Estimates for ideal, clean interfaces

With estimated r2SCAN+rVV10, we obtain for Ba$_{3}$SnO(111) [Pm$\bar{3}$m] grown on Ga(100) [Cmce] a work of separation (WoS) of 1.7 J/m2.
With estimated r2SCAN+rVV10, we obtain for ZnF$_{2}$(100) [P4$_{2}$/mnm] grown on Sr$_{2}$Ta$_{2}$O$_{7}$(010) [Cmcm] a work of separation (WoS) of 0.6 J/m2.
With estimated r2SCAN+rVV10, we obtain for MoSi$_{2}$(001) [I4/mmm] grown on W(111) [Im$\bar{3}$m] a work of separation (WoS) of 4.6 J/m2.
Calculations on IrGe$_{4}$(10$\bar{1}$1) [P3$_{1}$21] grown on V$_{2}$B$_{3}$(010) [Cmcm] with estimated r2SCAN+rVV10 yield a work of separation (WoS) of 3.8 J/m2.
Calculations on V$_{3}$B$_{2}$(100) [P4/mbm] grown on Nb$_{2}$Se$_{9}$(010) [P$\bar{1}$] with estimated r2SCAN+rVV10 (remark: this method failed a lab check: work of separation) yield a work of separation (WoS) of 3.4 J/m2.
Calculations on TaN(10$\bar{1}$1) [P$\bar{6}$2m] grown on NdNbO$_{4}$(010) [C2/c] with estimated r2SCAN+rVV10 (remark: this method failed a lab check: work of separation) yield a work of separation (WoS) of 2 J/m2.
With estimated r2SCAN+rVV10, we obtain for I41md NbAs(001) on P-3m1 PdTe2(0001) a work of separation (WoS) of 2.8 J/m2.
With estimated r2SCAN+rVV10, we obtain for PdCoO$_{2}$(0001) [R$\bar{3}$m] grown on Ni$_{3}$Si(100) [Pm$\bar{3}$m] a work of separation (WoS) of 5.4 J/m2.
With estimated r2SCAN+rVV10, we obtain for Ti$_{2}$GaC(0001) [P6$_{3}$/mmc] grown on YIr$_{2}$(110) [Fd$\bar{3}$m] a work of separation (WoS) of 4.9 J/m2.
Calculations on P2/c ScTaO4(010) on Ibam Ba2ZnSb2(010) with estimated r2SCAN+rVV10 yield a work of separation (WoS) of 1 J/m2.
Calculations on Ti$_{3}$O(0001) [P$\bar{3}$1c] grown on Ti$_{2}$AlN(0001) [P6$_{3}$/mmc] with estimated r2SCAN+rVV10 yield a work of separation (WoS) of 4.7 J/m2.
Calculations on Tl(10$\bar{1}$1) [P6$_{3}$/mmc] grown on ScAlN$_{2}$(010) [Pmc2$_{1}$] [wurtzite (10-10)] with estimated r2SCAN+rVV10 (remark: this method failed a lab check: work of separation) yield a work of separation (WoS) of 1.1 J/m2.
Calculations on Ag(100) [Fm$\bar{3}$m] grown on LuIr$_{2}$(100) [Fd$\bar{3}$m] with estimated r2SCAN+rVV10 yield a work of separation (WoS) of 2.6 J/m2.
Calculations on Tl(0001) on ZrO2(210) (polar orthorhombic hafnia structure) with estimated r2SCAN+rVV10 (remark: this method failed a lab check: a work of adhesion's change between two substrates) yield an interfacial cleavage energy of 0.6 J/m2.
Calculations on Mo$_{3}$Al$_{2}$C(110) [P4$_{1}$32] grown on NbIr(110) [P4/mmm] with estimated r2SCAN+rVV10 yield a work of separation (WoS) of 4.6 J/m2.
With estimated r2SCAN+rVV10, we obtain for YB$_{4}$(001) [P4/mbm] grown on Ta$_{2}$O$_{5}$(111) [C2/c] (remark: this method failed a lab check: work of separation) a work of separation (WoS) of 2.4 J/m2.
Calculations on the Sb(0001)–zircon-structured YPO$_{4}$(100) interface with estimated r2SCAN+rVV10 (remark: this method failed a lab check: a work of adhesion's change between two substrates) yield an interfacial cleavage energy of 0.3 J/m2.
Calculations on Ni(110) [Fm$\bar{3}$m] grown on SrCuAs(10$\bar{1}$2) [P6$_{3}$/mmc] with estimated r2SCAN+rVV10 (remark: this method failed a lab check: work of separation) yield a work of separation (WoS) of 2.3 J/m2.
With estimated r2SCAN+rVV10, we obtain for Ag$_{2}$O(100) [Pn$\bar{3}$m] grown on MgSe$_{2}$(100) [Pa$\bar{3}$] a work of separation (WoS) of 1.7 J/m2.
Calculations on Ni$_{2}$In$_{3}$(01$\bar{1}$1) [P$\bar{3}$m1] grown on Hf$_{3}$AlN(010) [Cmcm] with estimated r2SCAN+rVV10 yield a work of separation (WoS) of 3.3 J/m2.
With estimated r2SCAN+rVV10, we obtain for TiW(100) [Fd$\bar{3}$m] [bcc (100)] grown on YB$_{2}$(10$\bar{1}$0) [P6/mmm] a work of separation (WoS) of 7.3 J/m2.
Calculations on Zn(10$\bar{1}$0) [P6$_{3}$/mmc] grown on Sr$_{3}$P$_{2}$O$_{8}$(01$\bar{1}$5) [R$\bar{3}$m] with estimated r2SCAN+rVV10 (remark: this method failed a lab check: work of separation) yield a work of separation (WoS) of 0.7 J/m2.
Calculations on Cmc21 ZrGeTe4(010) on P42/mnm ZnF2(100) with estimated r2SCAN+rVV10 yield a work of separation (WoS) of 0.2 J/m2.
With estimated r2SCAN+rVV10, we obtain for TaN(10$\bar{1}$0) [P$\bar{6}$m2] grown on TlSbTe$_{2}$(01$\bar{1}$2) [R$\bar{3}$m] (remark: this method failed a lab check: work of separation) a work of separation (WoS) of 0.5 J/m2.